# A fitted model's guesses for known or invented materials

When YPd2Sb (space group Fm-3m) is calculated with ML-r²SCAN, the plasma frequency is 3.59 eV.
When a-Al$_{0.87}$B$_{0.13}$O$_{0.67}$N$_{0.55}$ is calculated with ML-r2SCAN+rVV10 (remark: a learned potential made the glass), the formation energy is -2.25 eV/atom.
When a-Si$_{0.74}$Zr$_{0.26}$O$_{1.63}$N$_{0.24}$ is calculated with ML-r2SCAN+rVV10 (remark: a learned potential made the glass), the formation energy is -2.83 eV/atom.
When antisite S on the Sc sublattice in triclinic Sc$_{8}$SrBa$_{3}$S$_{16}$ (space group P$\bar{1}$) is calculated with ML-HSE (remark: further charges may be stable), the transition level above valence band (0/-1) is 1.01 eV.
When a Fe-on-Sc substitution in trigonal ScCuS$_{2}$ (space group P3m1) is calculated with ML-r2SCAN with HSE06 band edges (remark: further charges may be stable), the transition level above valence band (0/-1) is 0.65 eV.
When the a-SiO$_{2}$–CoW interface is calculated with ML-r²SCAN (remark: a learned potential made the glass), the unrelaxed work of separation is 1.41 J/m².
When amorphous S78Al22 oxynitride with 72% N is calculated with ML-r2SCAN+rVV10 (remark: a learned potential made the glass), the Young's modulus is 102 GPa.
When Pt dissolved in Au at 900 K is calculated with ML-r²SCAN, the free energy of segregation to grain boundaries is -0.06 eV.